Q: What does ML-r2SCAN with hybrid band edges give for InGaP2 covered by a-Y0.6P0.4O1.9 (remark: a learned potential made the glass; this method failed a lab check)?
A: The electron barrier is 2.98 eV.

Task: estimate the ML-r2SCAN with hybrid band edges result for 4H-SiC covered by a-Sc0.6Sr0.4O0.79P0.34 (remark: a learned potential made the glass; this method failed a lab check).
Answer: electron barrier 0.18 eV

Q: What does ML-r2SCAN with hybrid band edges give for 4H-SiC covered by a-Ti0.8Sc0.2O1.9 (remark: a learned potential made the glass; this method failed a lab check)?
A: The electron barrier is -0.36 eV.

Q: What does ML-r2SCAN with hybrid band edges give for 4H-SiC covered by a-Si0.8B0.2O1.9 (remark: a learned potential made the glass; this method failed a lab check)?
A: The electron barrier is 3.29 eV.

Q: What does ML-r2SCAN with hybrid band edges give for 4H-SiC covered by a-Ga0.7La0.3O1.29N0.14 (remark: a learned potential made the glass; this method failed a lab check)?
A: The electron barrier is -0.32 eV.

Q: What does ML-r2SCAN with hybrid band edges give for In2AsP covered by a-Hf0.8Si0.2O2 (remark: a learned potential made the glass; this method failed a lab check)?
A: The electron barrier is 3.33 eV.

Task: estimate the ML-r2SCAN with hybrid band edges result for GaN covered by a-Ga2O3 (remark: a learned potential made the glass; this method failed a lab check).
Answer: electron barrier 0.35 eV

Q: What does ML-r2SCAN with hybrid band edges give for Si covered by a-La0.5Hf0.5O1.5N0.17 (remark: a learned potential made the glass; this method failed a lab check)?
A: The electron barrier is 1.61 eV.

Q: What does ML-r2SCAN with hybrid band edges give for 4H-SiC covered by a-Ba0.5Ti0.5O1.29N0.14 (remark: a learned potential made the glass; this method failed a lab check)?
A: The electron barrier is 0.33 eV.

Q: What does ML-r2SCAN with hybrid band edges give for GaN covered by a-Sr0.8Zr0.2O1.2 (remark: a learned potential made the glass; this method failed a lab check)?
A: The electron barrier is 1.39 eV.

Q: What does ML-r2SCAN with hybrid band edges give for 4H-SiC covered by a-CaO (remark: a learned potential made the glass; this method failed a lab check)?
A: The electron barrier is -0.60 eV.

Task: estimate the ML-r2SCAN with hybrid band edges result for 3C-SiC covered by a-Lu2O3 (remark: a learned potential made the glass; this method failed a lab check).
Answer: electron barrier 2.71 eV

Task: estimate the ML-r2SCAN with hybrid band edges result for InAs covered by a-Hf0.7P0.3O2.15 (remark: a learned potential made the glass; this method failed a lab check).
Answer: electron barrier 4.07 eV

Q: What does ML-r2SCAN with hybrid band edges give for MoS2 monolayer covered by a-Al0.8Ga0.2O1.29N0.14 (remark: a learned potential made the glass; this method failed a lab check)?
A: The electron barrier is 1.57 eV.

Task: estimate the ML-r2SCAN with hybrid band edges result for InP covered by a-Si0.6As0.4O2.2 (remark: a learned potential made the glass; this method failed a lab check).
Answer: electron barrier 3.11 eV

Q: What does ML-r2SCAN with hybrid band edges give for WS2 monolayer covered by a-Si0.8Ta0.2O2.1 (remark: a learned potential made the glass; this method failed a lab check)?
A: The electron barrier is 1.80 eV.